Neural-network predictions for known or invented materials

Compound  Symmetry  System  Functional  Remark  Result
CsMgBi  P4/nmm  Cs vacancy, in the growth that favours it most  ML-r2SCAN+rVV10 with HSE06 band edges  further charges may be stable  defect formation energy at mid-gap 0.4 eV
P23H28N2O5  P-1  -  ML-r2SCAN+rVV10  -  ΔH_f -0.3 eV/atom
BeAl2Te4  I41/a  -  ML-r²SCAN  -  rigidity modulus 23 GPa
RuAl(110) on ThO2(110) (fluorite structure)  -  -  ML-r2SCAN+rVV10 with HSE06 band edges  -  n-type SBH 2.9 eV